A fitted model's guesses for real and hypothetical materials

TiV3Mo4 (P4/mmm) was studied in ML-r2SCAN, where its reflectance (λ = 550 nm) equals 59.3 %. OsIr2 (P3_112) was studied in ML-r2SCAN+rVV10, where its reflectance (λ = 550 nm) equals 65.8 %. Within ML-r2SCAN, Ru3Ag5 (Pmm2) is found to have a reflectance (λ = 550 nm) of 68.9 %. Within ML-r2SCAN, Ba2La4Pd3Rh3 (P2_1/m) is found to have a reflectance (λ = 550 nm) of 48.2 %.